ML estimates

[ML-HSE] Ta₇Nb₇Cr₇CuO₄₃ (space group #1): ε∞ = 5.5
[ML-HSE] Be5Te4Se (space group R3m): ε∞ = 6.5
[ML-r2SCAN+U and PBEsol+U] Cr3(PO4)2 (space group P21/c): ε∞ = 3.4
[ML-r²SCAN] MgHfN₂ (space group #227): electronic part of the relative permittivity at the r²SCAN level = 7.4
[ML-r²SCAN] Ra2PdF6 (space group Cmce): ε∞ = 2.6
[ML-r2SCAN and HSE06] CaBi2TiO6 (space group R3): ε∞ = 5.2
[ML-HSE06+D3] Cu₂CdSiTe₄ (space group #14): ε∞ = 9
[ML-HSE] ErNi₂ScO₅ (space group #2): ε∞ = 4.3